Zn3Tb2O7 (space group Cmc21), Tb and Zn on each other's sites, charge: 0 by ML-r²SCAN+U => energy required to interchange two atoms on nearby lattice sites 1.3 eV
RuO2 (110)/1L-phosphorene junction by ML-r²SCAN+rVV10 => work per unit area to rigidly separate the interface 2.1 J/m^2
BaCu2O2 (space group C2/c), (11-1) surface by ML-r²SCAN+U => surface energy 0.7 J/m^2
glassy SiLaTaTiOx (Si:La:Ta:Ti = 44:38:12:6) by ML-r2SCAN (remark: a learned potential made the glass) => predicted bandgap energy with band tails included 3.8 eV
Zn0.1875Cd0.8125Te/In0.4375Ga0.5625As0.4375Sb0.5625 on CdTe(110) by ML-HSE06 + SOC (remark: this method failed a lab check) => conduction-band edge of the second layer above that of the first layer -1.0 eV
AsTeSe2 (space group C2/c) by ML-r²SCANh (remark: without LO-TO splitting) => highest phonon wavenumber at q = 0 (without LO–TO splitting) 254 cm-1
CaIr2In intermetallic (space group P-6m2) by ML-r2SCAN => bulk resistivity at room temperature 24 micro-ohm cm
yttrium sulfofluoride (space group P2_1/c), Hf-on-Y substitution, at the allowed chemical potentials that minimize its formation energy by ML-r²SCAN with HSE06 band edges (remark: further charges may be stable) => formation energy (EF = Eg/2) -0.2 eV
barium copper germanide (BaCuGe4) (space group I4/mcm) by ML-r2SCAN => bare plasma frequency ωpl 4.1 eV
Ca9Cd3O4F44 (space group Pc) by ML-r²SCAN+U+rVV10 => hole mass 22 m_e
Au(001) on Li2CO3(001) (zabuyelite structure) by ML-r²SCAN+rVV10 (remark: this method failed a lab check) => work of interfacial separation per unit area 0.4 J/m^2
rubidium lead yttrium chloride (RbPbYCl6) (space group P-31c) by ML-r²SCAN+rVV10 => conduction-band effective mass 4 m_e